Estimated by a model fitted to DFT

Task: estimate the ML-estimated r2SCAN+rVV10 result for Pm-3n W(110) on P3121 AlAsO4(01-12) (remark: this method failed a lab check: work of separation).
Answer: work of separation 3.1 J/m²

Q: What does ML-estimated r2SCAN+rVV10 give for tetragonal AgGaTe2(110) with a cubic FeRh(100) overlayer (remark: this method failed a lab check: work of separation)?
A: The work of separation is 2.1 J/m².

Q: What does ML-estimated r2SCAN+rVV10 give for P63/mmc Nd(0001) on Fm-3m CeO2(111) (remark: this method failed a lab check: work of separation)?
A: The work of separation is 2.6 J/m².

Task: estimate the ML-estimated r2SCAN+rVV10 result for orthorhombic Na2PtO2(010) with a tetragonal CoGa3(001) overlayer (remark: this method failed a lab check: work of separation).
Answer: work of separation 1.3 J/m²

Q: What does ML-estimated r2SCAN+rVV10 give for Immm Li2PdO2(011) on C2/m NiPS3(001)?
A: The work of separation is 0.5 J/m².

Task: estimate the ML-estimated r2SCAN+rVV10 result for TiO2-ended SrTiO3(001) (cubic perovskite structure) covered by Sr(111) (remark: this method failed a lab check: a work of adhesion's change between two substrates).
Answer: work of separation 2.1 J/m²

Q: What does ML-estimated r2SCAN+rVV10 give for tetragonal Mo3B2(201) with a cubic InTe(110) overlayer?
A: The work of separation is 2.1 J/m².

Task: estimate the ML-estimated r2SCAN+rVV10 result for tetragonal Nb4N5(100) with a hexagonal Ti2GaC(0001) overlayer.
Answer: work of separation 4.2 J/m²

Task: estimate the ML-estimated r2SCAN+rVV10 result for orthorhombic BeSiN2(010) with a tetragonal IrO2(100) overlayer (remark: this method failed a lab check: work of separation).
Answer: work of separation 2.1 J/m²

Q: What does ML-estimated r2SCAN+rVV10 give for orthorhombic Rb2PtS2(011) with a tetragonal Ta4N5(100) overlayer (remark: this method failed a lab check: work of separation)?
A: The work of separation is 0.7 J/m².

Q: What does ML-estimated r2SCAN+rVV10 give for MoO3(100) (molybdite structure) covered by Sb(0001) (remark: this method failed a lab check: a work of adhesion's change between two substrates)?
A: The work of separation is 0.4 J/m².

Task: estimate the ML-estimated r2SCAN+rVV10 result for hexagonal V2AlC(0001) with a tetragonal PdHg(110) overlayer.
Answer: work of separation 3.4 J/m²

Task: estimate the ML-estimated r2SCAN+rVV10 result for tetragonal Pa(101) with a tetragonal Ta2Si(112) overlayer.
Answer: work of separation 4.1 J/m²

Q: What does ML-estimated r2SCAN+rVV10 give for Fm-3m Pb(100) on P-4m2 Si3Ge(112) [diamond structure (110)] (remark: this method failed a lab check: work of separation)?
A: The work of separation is 1.4 J/m².

Q: What does ML-estimated r2SCAN+rVV10 give for hexagonal MoTe2(0001) with a cubic LiGa(100) overlayer (remark: this method failed a lab check: work of separation)?
A: The work of separation is 0.4 J/m².

Q: What does ML-estimated r2SCAN+rVV10 give for R-3m RbTmS2(0001) on I222 Ag2BaSnSe4(010)?
A: The work of separation is 0.3 J/m².

Q: What does ML-estimated r2SCAN+rVV10 give for Im-3m W(100) on Cmcm BaPdS2(010) (remark: this method failed a lab check: work of separation)?
A: The work of separation is 2.3 J/m².

Task: estimate the ML-estimated r2SCAN+rVV10 result for orthorhombic La4O4Se3(100) with a tetragonal Hf2Si(101) overlayer (remark: this method failed a lab check: work of separation).
Answer: work of separation 1.8 J/m²

Q: What does ML-estimated r2SCAN+rVV10 give for cubic HfW2(111) with a hexagonal Pm(0001) overlayer?
A: The work of separation is 3.6 J/m².

Q: What does ML-estimated r2SCAN+rVV10 give for Pm-3m TbHg(110) on Fm-3m LuS(100)?
A: The work of separation is 1.5 J/m².

Q: What does ML-estimated r2SCAN+rVV10 give for Pnma Pd3B(001) on Pm-3m TbMg(110)?
A: The work of separation is 3.4 J/m².

Q: What does ML-estimated r2SCAN+rVV10 give for orthorhombic CoGe2(110) with a tetragonal FePt(101) overlayer?
A: The work of separation is 3.1 J/m².

Task: estimate the ML-estimated r2SCAN+rVV10 result for rhombohedral MgTiO3(01-12) with an orthorhombic CuSe2(010) overlayer (remark: this method failed a lab check: work of separation).
Answer: work of separation 0.5 J/m²

Q: What does ML-estimated r2SCAN+rVV10 give for tetragonal Cu2WS4(001) with a cubic LaRh2(100) overlayer (remark: this method failed a lab check: work of separation)?
A: The work of separation is 1.7 J/m².